Machine-learning estimates, not calculations

ML-HSE06 predicts that the +3 state of Al in interstitial configuration in ZrO2 (space group P42/nmc) (tetragonal) has a migration energy of 2.08 eV.

ML-predicted HSE06 predicts that Bi on Si's site next to Cl on C's site in 4H-SiC (remark: shallow levels aren't counted) has a (+4/+2) level measured from the valence band maximum of 0.58 eV.

surrogate HSE06 gives the As_Ti-Ge_Ti pair in tetragonal SrTiO3 (space group I4/mcm) a binding energy (positive if they attract) (Fermi level at the conduction band's bottom) of -0.04 eV.

ML-predicted HSE06 gives the nearest-neighbour configuration of one Sn atom in place of a host Ti atom and one F atom in an interstitial position in rutile TiO2 (space group P42/mnm) (remark: shallow levels aren't counted) a 0/-1 charge-state transition energy above the VBM of 0.67 eV.

ML-r2SCAN predicts that Ba substituting Y and migrating via a Y vacancy with charge -4 in bixbyite Y2O3 has a diffusion barrier of 2.67 eV.

ML-predicted HSE06 gives Cd in place of one In atom paired with a S_O substitution in bixbyite In2O3 (remark: shallow levels aren't counted) a transition level below conduction band (+3/+1) of 1.23 eV.

estimated HSE06 gives the 1NN complex of Sn substituting for Ga with an extra Li atom between lattice sites in zinc-blende GaAs (space group F-43m) a binding energy (positive if they attract) (between neutral defects) of -0.05 eV.

ML-HSE06 gives migration of the vanadium interstitial in indium phosphide (InP) (q = +2) a migration barrier of 1.43 eV.

surrogate HSE06 predicts that Ba occupying one Zn site adjacent to one Ge atom in place of a host Zn atom in wurtzite ZnO (remark: shallow levels aren't counted) has a ε(+1/0) referenced to the valence band edge of 2.52 eV.

surrogate HSE06 predicts that a P_Hf substitution next to an extra, interstitial H atom in baddeleyite-type HfO2 (remark: shallow levels aren't counted) has a location of ε(0/-2) above the valence band edge of 4.5 eV.

ML-predicted HSE06 gives the first-neighbour pair formed by Ti occupying one Si site and the In-on-Si substitution in β-Si3N4 an energy gain upon In_Si(-1) + Ti_Si(-2) → In_Si–Ti_Si(-3) of -0.99 eV.

surrogate HSE06 gives the P_C-Cu_i pair in C (space group Fd-3m) (remark: shallow levels aren't counted) a +1/0 thermodynamic level below the CBM of 2.53 eV.